This document contains no calculations or measurements, only machine-learned estimates of what each named method would give. Some random noise has been added.

Next is thallium(0001) bonded to palladium silicide (0001) with 4.2 atoms/nm² of B in between (remark: not checked against measurements), where surrogate r²SCAN puts the relaxed interfacial work of separation at about 1.4 J m-2.
The surrogate HSE value of the binding energy (positive if they attract) (between neutral defects) for Ni on W's site next to interstitial Cr in 2H-WS2 (P63/mmc) is about 4.7 eV.
The predicted best-site segregation energy for one Hf atom in an interstitial position located at the silicon(001)/barium monogermanide boundary (remark: an idealized interface), using surrogate r²SCAN, is -1.2 eV.
The surrogate r²SCAN prediction for the relaxed work of separation (impurity left on the energetically preferred surface) of molybdenum diboride (10-14) coated with beryllium(0001), with 10.0 Mn atoms per square nanometre at the boundary (remark: not checked against measurements) is 4.1 J m-2.
At the surrogate r²SCAN level, the dopant segregation energy (best interface site relative to the semiconductor interior, negative if the interface is preferred) for C at a site normally held by Si at the plane of contact between zinc and silicon(001) (remark: an idealized interface) is -0.71 eV.
This section concerns barium(110) on titanium carbide (110) with F at 5.7 atoms per nm² trapped beneath the film (remark: not checked against measurements), whose relaxed interfacial work of separation in surrogate r²SCAN is about 2.06 J m-2.
For a system consisting of the (Pt_{i} + Sb_{P}) complex in InP, the surrogate HSE binding energy of the complex for neutral pair from neutral constituents (> 0 is attractive) is 0.64 eV.
The surrogate r²SCAN data give the best-site segregation energy (interface minus semiconductor interior) for an interface between a-B0.9Hf0.1O1.55 and silicon(001) containing the H interstitial (remark: an idealized interface; a learned potential made the glass) as about -0.76 eV.
Q: What is the surrogate HSE binding energy (positive if they attract) (between neutral defects) for interstitial C next to interstitial Cr in zinc-blende SiGe (F-43m, an ordered alloy)? A: about 1.7 eV.
The entry for Br on the N site complexed with Sr on the Al site in AlN (aluminum nitride) records the surrogate HSE Eb (neutral defects, positive means attraction) as about 5.1 eV.
In the surrogate r²SCAN description of Be on the Si sublattice at the boundary between silicon(110) and a film of trichromium silicide (remark: an idealized interface), the dopant segregation energy (positive if the dopant prefers the semiconductor interior to every interface site) is -2.57 eV.
The surrogate HSE result for the binding energy (positive if they attract) (between neutral defects) of the F–Al complex (F_O–Al_i) in ceria (CeO2) (Fm-3m) is about 0.7 eV.
Method: surrogate HSE; property: pairing energy for neutral pair from neutral constituents (positive means attraction); structure: the Ta interstitial complexed with the N interstitial (Ta_i–N_i) in zinc-blende GaP (F-43m, #216); value: 2.79 eV.
